Surrogate-model predictions

{"formula": "scandium antimonide (100) on top of molybdenum phosphide (0001)", "xc": "estimated r2SCAN+rVV10", "separation work [J m⁻²]": 3.2}
{"formula": "dihafnium silicide (211) on top of Hf2Ge(211)", "xc": "estimated r2SCAN+rVV10", "separation work [J m⁻²]": 3.9}